Q: What does ML-r2SCANh give for HgCdSe2 (Pmn21)?
A: The static ε_r is 15.

Task: estimate the ML-HSE06 + SOC result for the interface of Hg0.125Zn0.8125Mg0.0625Se with AlAs0.5625P0.4375 grown on GaAs(001) (remark: this method failed a lab check).
Answer: ΔE_c (AlAs0.5625P0.4375 relative to Hg0.125Zn0.8125Mg0.0625Se) 0.2 eV